# ML estimates for materials that may not exist (not calculations)

compound, space group, case, theory, remark, result
Ga3C2, R-3m, -, ML-r²SCAN, -, estimated energy band gap 0.0 eV
"β-Al1.25In0.5Ga0.25O3/β-Ga2O3 heterojunction, pseudomorphic on β-In2O3(−201)", -, -, an ML model of a dielectric-dependent hybrid with spin–orbit coupling, this method failed a lab check, conduction-band offset (second layer minus the first layer) -0.8 eV
Cu3Zr2Mg, Cmmm, -, ML-r²SCAN, -, formation enthalpy -0.1 eV atom⁻¹
TaPd2Al3, P6/mmm, "Al vacancy (V_Al) diffusion, path: the easiest", ML-r2SCAN on a learned potential's paths, -, migration energy 0.7 eV
Ba2RaGa2Cl2O5, C222, -, ML-r²SCAN, -, me* 0.4 mₑ
LaV3O9, P21/m, "Tb on the La site, optimal growth conditions for forming the defect", ML-r2SCAN with HSE06 band edges, further charges may be stable, defect formation enthalpy with the Fermi energy at midgap 0.7 eV
"AlAsP (56.25% P)/SiGe (84.375% Ge) heterojunction, pseudomorphic on ZnSe(110)", -, -, ML-HSE06 with spin–orbit coupling, this method failed a lab check, conduction-band offset (second layer minus the first layer) 0.2 eV
Cs2Pt3O8, C2/m, -, ML-r²SCAN, -, bulk modulus B0 63 GPa
Ti4Rh5Al(103) surface, P4/mmm, -, "ML-BEEF-vdW, on RPBE's structures", -, BEEF-vdW adsorption energy of CO -1.9 eV
LiBaGa3N4, P2/m, "neutral N vacancy, N-rich", ML-r²SCAN, -, ΔEf 2.6 eV
Zn, I4/mmm, dilute Mg solute, ML-r²SCAN, -, solution enthalpy referenced to the pure solute element 0.0 eV
"trigonal CaZn2As2 (0001)/trigonal SiO2 (10-11) junction, fit 2", -, -, ML-r2SCAN+rVV10 with HSE06 band edges, -, valence-band offset (film minus the substrate) 4.1 eV
amorphous Si51Al49 oxynitride with 40% N, -, -, ML-r²SCAN, a learned potential made the glass, formation energy -2.2 eV atom⁻¹
Mn5Si2O10(111) surface, P21/c, -, ML-r2SCAN+U, -, ionization energy 5.4 eV
a-S0.85Se0.15, -, -, ML-r2SCAN+D3, a learned potential made the glass, formation energy 0.0 eV atom⁻¹
Rb2TlSbCl6(100) surface, Fm-3m, -, ML-r²SCAN, -, surface energy γ 0.1 J m⁻²
cubic Cs2PtCl6 (110)/rhombohedral Bi2Se3 (0001) junction, -, -, ML-r2SCAN+rVV10 with HSE06 band edges, -, valence-band offset (film minus the substrate) -2.0 eV
crystalline Au3Ni on amorphous HfO2 with 2 O/nm² between them, -, -, ML-r²SCAN, a learned potential made the glass, work of separation W_sep without relaxation 1.8 J m⁻²
"β-AlIn0.25Ga0.75O3/β-AlIn0.5Ga0.5O3 heterojunction, pseudomorphic on β-Al0.25In0.25Ga1.5O3(010)", -, -, an ML model of a dielectric-dependent hybrid with spin–orbit coupling, this method failed a lab check, valence-band offset (first layer minus the second layer) 0.0 eV
Er5Si3/InAlAs2 (001) Schottky contact, -, -, ML-r²SCAN, -, areal energy density of the interface -0.7 J m⁻²
CeSi, P4/mmm, -, ML-r²SCAN, -, shear modulus 43 GPa
Pd(001) on Al-ended LiAlO2(101) (γ-LiAlO2 structure), -, -, ML-r2SCAN+rVV10, this method failed a lab check, separation work 1.5 J m⁻²
MoTi on top of a-HfSiO4, -, -, ML-r²SCAN, a learned potential made the glass, work of separation W_sep without relaxation 2.6 J m⁻²
a-C0.45B0.23H0.19Al0.13 (ρ = 2.426 g/cm³), -, -, ML-r2SCAN+rVV10, a learned potential made the glass, Young modulus 247 GPa
tetragonal NbO2 (100)/cubic CdS (110) junction, -, -, ML-r2SCAN+rVV10 with HSE06 band edges, -, valence-band offset (film minus the substrate) 1.1 eV
Ti6Sn4W3MoO32, P1, -, ML-r2SCANh, -, static εr 35
amorphous Mo92Lu8 oxide, -, -, ML-r2SCAN+rVV10, a learned potential made the glass, formation energy -2.4 eV atom⁻¹
K(110) on BeAl2O4(101) (olivine structure), -, -, ML-r2SCAN+rVV10, this method failed a lab check, separation work 0.8 J m⁻²
YZrCd3NO5, P3m1, 300 K, ML-r²SCAN, -, kL (no isotope scattering) 9 W/m·K
a-Sr0.6Ca0.4O/4H-SiC heterojunction, -, -, ML-r2SCAN with hybrid band edges, a learned potential made the glass; this method failed a lab check, "conduction band offset (CBO, barrier for electrons) -0.7 eV"
TaVSi2As2, P4mm, -, ML-r²SCAN, -, shear modulus 118 GPa
Lu7Ni2S2, Imm2, -, ML-r2SCAN+rVV10, -, bulk modulus B0 79 GPa